LuPb on HfSiO4 by ML-r²SCAN (remark: a learned potential made the glass) => ideal work of separation with unrelaxed surfaces 1.59 J/m2
Tl3Co on amorphous HfO2 with 4.5 O/nm² between them by ML-r²SCAN (remark: a learned potential made the glass) => ideal work of separation with unrelaxed surfaces 1.92 J/m2
crystalline Os on amorphous ZrO2 by ML-r²SCAN (remark: a learned potential made the glass) => ideal work of separation with unrelaxed surfaces 1.74 J/m2
crystalline W3TaC4 on HfSiO4 by ML-r²SCAN (remark: a learned potential made the glass) => ideal work of separation with unrelaxed surfaces 1.04 J/m2
largely disordered CrMg on Al2O3, with 7 interfacial O atoms per nm² by ML-r²SCAN (remark: a learned potential made the glass) => ideal work of separation with unrelaxed surfaces 2.62 J/m2
CdIr on HfO2 by ML-r²SCAN (remark: a learned potential made the glass) => ideal work of separation with unrelaxed surfaces 0.88 J/m2
Be3Au on Al2O3, with 4.5 interfacial O atoms per nm² by ML-r²SCAN (remark: a learned potential made the glass) => ideal work of separation with unrelaxed surfaces 3.15 J/m2
W3Pb on Al2O3 by ML-r²SCAN (remark: a learned potential made the glass) => ideal work of separation with unrelaxed surfaces 0.39 J/m2
Mo3Ir on amorphous HfO2 by ML-r²SCAN (remark: a learned potential made the glass) => ideal work of separation with unrelaxed surfaces 2.86 J/m2
crystalline VN on Al2O3, with 7 interfacial O atoms per nm² by ML-r²SCAN (remark: a learned potential made the glass) => ideal work of separation with unrelaxed surfaces 2.91 J/m2
Mo3W on HfO2 by ML-r²SCAN (remark: a learned potential made the glass) => ideal work of separation with unrelaxed surfaces 2.75 J/m2
Ta3Re on HfSiO4 by ML-r²SCAN (remark: a learned potential made the glass) => ideal work of separation with unrelaxed surfaces 2.29 J/m2
Rh3Fe on SiO2 by ML-r²SCAN (remark: a learned potential made the glass) => ideal work of separation with unrelaxed surfaces 0.71 J/m2
IrCd on amorphous HfSiO4 by ML-r²SCAN (remark: a learned potential made the glass) => ideal work of separation with unrelaxed surfaces 0.54 J/m2
crystalline MoVN2 on HfO2 by ML-r²SCAN (remark: a learned potential made the glass) => ideal work of separation with unrelaxed surfaces 1.96 J/m2
Al3Hf on amorphous SiO2 by ML-r²SCAN (remark: a learned potential made the glass) => ideal work of separation with unrelaxed surfaces 0.83 J/m2
W3V on amorphous HfSiO4 by ML-r²SCAN (remark: a learned potential made the glass) => ideal work of separation with unrelaxed surfaces 1.94 J/m2
crystalline Os3Hf on amorphous HfO2 by ML-r²SCAN (remark: a learned potential made the glass) => ideal work of separation with unrelaxed surfaces 3.44 J/m2
crystalline Pt3Ru on ZrO2 by ML-r²SCAN (remark: a learned potential made the glass) => ideal work of separation with unrelaxed surfaces 1.55 J/m2
Mo3Ru on HfO2 by ML-r²SCAN (remark: a learned potential made the glass) => ideal work of separation with unrelaxed surfaces 2.72 J/m2
largely disordered Ir3Ru on HfSiO4, with 7 interfacial O atoms per nm² by ML-r²SCAN (remark: a learned potential made the glass) => ideal work of separation with unrelaxed surfaces 0.89 J/m2
TaPd on ZrO2 by ML-r²SCAN (remark: a learned potential made the glass) => ideal work of separation with unrelaxed surfaces 2.61 J/m2
crystalline TiV on HfO2 by ML-r²SCAN (remark: a learned potential made the glass) => ideal work of separation with unrelaxed surfaces 4.24 J/m2
crystalline Ta3Mo on amorphous Al2O3 with 2 O/nm² between them by ML-r²SCAN (remark: a learned potential made the glass) => ideal work of separation with unrelaxed surfaces 2.53 J/m2
Mn3Si on ZrO2 by ML-r²SCAN (remark: a learned potential made the glass) => ideal work of separation with unrelaxed surfaces 2.20 J/m2
PtCa on SiO2 by ML-r²SCAN (remark: a learned potential made the glass) => ideal work of separation with unrelaxed surfaces 1.74 J/m2
Re3Mo on ZrO2 by ML-r²SCAN (remark: a learned potential made the glass) => ideal work of separation with unrelaxed surfaces 2.98 J/m2
crystalline Mo3AlC4 on HfO2 by ML-r²SCAN (remark: a learned potential made the glass) => ideal work of separation with unrelaxed surfaces 1.96 J/m2
Pt3Pb on Al2O3 by ML-r²SCAN (remark: a learned potential made the glass) => ideal work of separation with unrelaxed surfaces 0.61 J/m2
crystalline BeCr on Al2O3, with 4.5 interfacial O atoms per nm² by ML-r²SCAN (remark: a learned potential made the glass) => ideal work of separation with unrelaxed surfaces 2.02 J/m2
crystalline Ta3Ni on HfO2 by ML-r²SCAN (remark: a learned potential made the glass) => ideal work of separation with unrelaxed surfaces 3.48 J/m2
PtSc on ZrO2, with 7 interfacial O atoms per nm² by ML-r²SCAN (remark: a learned potential made the glass) => ideal work of separation with unrelaxed surfaces 3.98 J/m2